Surrogate-model predictions

| formula | functional | remark | result |
|---|---|---|---|
| Be₂C(111)/AgCu₂PS₄(010) | surrogate r2SCAN+rVV10 | - | work of separation per unit area 0.6 J m⁻² |
| Cu₆Sn₅(110)/hexagonal MoS₂(0001) | surrogate r2SCAN+rVV10 | this method failed a lab check: work of separation | work of separation per unit area 0.6 J m⁻² |
| TiN(001) on Ta-ended Ta2N(10−11) (ε-Fe2N structure) | surrogate r2SCAN+rVV10 | this method has passed no lab check, and failed one on pairs that react | interface separation energy 2.8 J m⁻² |
| K(110) coating on B-type pentoxide-type Ta₂O₅(110) | surrogate r2SCAN+rVV10 | this method failed a lab check: a work of adhesion's change between two substrates | interface separation energy 1.2 J m⁻² |